Learned estimates of DFT results:

Compound  Symmetry  Case  Method  Remark  Result
β-Al1.5Ga0.5O3/β-Al1.25In0.25Ga0.5O3 heterojunction, coherently strained to (−201)-oriented β-Al0.75Ga1.25O3  -  -  an ML model of a dielectric-dependent hybrid with spin–orbit coupling  this method failed a lab check  hole barrier from the first layer into the second -0.34 eV
Mg3MoN4  P-43m, no. 215  -  ML-HSE06  -  formation energy -0.76 eV per atom
Hg4Se3S  P-43m, no. 215  -  ML-r²SCAN+rVV10  -  formation energy -0.21 eV per atom
Pd6Cu5Au(110) slab  Cmmm, no. 65  -  an ML model of the study of adsorption in HSE06+D4 (starting from r²SCAN's structures)  -  adsorption energy of Cl by HSE06+D4 -1.11 eV
CuSe2/InAs(100) interface  -  -  ML-r2SCAN  -  interface energy 0.15 J/m²
CaCd2ZnS4(010) slab  Pc, no. 7  -  ML-r2SCAN  -  ionization energy 6.02 eV
Y4CS3  R-3m, no. 166  -  ML-PBEsol  -  phonon-limited resistivity at 300 K 23.1 μΩ cm
P34H32B4O8Zn2  P-1, no. 2  -  ML-r²SCAN+rVV10  -  bulk modulus 12.5 GPa
MgNi2(11-22) slab  P6/mmm, no. 191  -  ML-r²SCAN+rVV10  -  surface energy 1.95 J/m²
ZrTi5Ir6  R-3m  -  ML-r2SCAN  -  shear modulus 93 GPa
Sr2Zn7In  P-4m2, no. 115  -  ML-r2SCAN  -  plasma frequency 5.67 eV
β-Al0.75In0.25GaO3/β-Al0.75In0.5Ga0.75O3 heterojunction, coherently strained to (−201)-oriented β-Sc2O3  -  -  an ML model of a dielectric-dependent hybrid with spin–orbit coupling  this method failed a lab check  hole barrier from the first layer into the second -0.21 eV
HfZr3TiTcSe12  P1, no. 1  -  ML-r²SCAN+rVV10  -  bulk modulus 32.9 GPa
Gd3Al5O12  Ia-3d  -  ML-HSE06, on the structure from r²SCAN  -  electronic permittivity in HSE06 3.40
MnCoCu2Te4  P3m1, no. 156  -  ML-r²SCAN+rVV10  -  formation energy -0.14 eV per atom
In4Ni5Al10  R-3m  neutral In vacancy, In-rich  ML-r2SCAN  -  formation energy 0.54 eV
Sn2MgBr6  P2_1/c, no. 14  -  ML-r²SCAN+U+rVV10  -  formation energy -1.11 eV per atom
Er5Ga3/CdZnTe2(001) interface  -  -  ML-r2SCAN  -  interface energy -1.00 J/m²
NH4Ba(HCO2)3  Pm, no. 6  -  ML-r²SCAN+rVV10  -  predicted band gap 4.78 eV
LaBa2PaO6  R-3  neutral O vacancy, O-rich  ML-HSE06  -  formation energy 6.45 eV
SrTeO4(001) slab  I4_1/a, no. 88  -  ML-r2SCAN  -  ionization energy 7.47 eV
CoSi/CdZnTe2(001) interface  -  -  ML-r²SCAN with HSE06 band edges  this method failed a lab check  electron barrier 0.77 eV
TaPtCuZn  F-43m  -  ML-r2SCAN  -  plasma frequency 2.34 eV
BaLu2O4  Pnma, no. 62  -  ML-r2SCAN  -  mean linear thermal expansion at 300 K 9.2 ppm/K
LiTiMoO4  Cmcm, no. 63  -  ML-r²SCAN+U  -  hole mass 4.4 m_e
Sb5Se6(100) slab  C2/m, no. 12  -  ML-r²SCAN+rVV10  -  work function 4.35 eV
BiNi2InO6  R3, no. 146  -  ML-r²SCAN+rVV10  -  bulk modulus 172 GPa
Al0.4375Ga0.5625As/Si0.5Ge0.5 heterojunction, coherently strained to (110)-oriented Si0.25Ge0.75  -  -  ML-HSE06 with spin–orbit coupling  this method failed a lab check  hole barrier from the first layer into the second -0.40 eV
Y2AlCr3Co6Pt12  P-42m, no. 111  -  ML-r2SCAN  -  shear modulus 81 GPa
Nb4Al16Sn3Ge  Pbcn, no. 60  -  ML-r2SCAN  -  plasma frequency 3.06 eV
Gd2Np3Ru6Rh6  Fd-3m  -  ML-PBEsol  -  phonon-limited resistivity at 300 K 60 μΩ cm
CdNi2AsPO8  P-1, no. 2  -  ML-r²SCAN+U and HSE06  -  static dielectric constant 9.9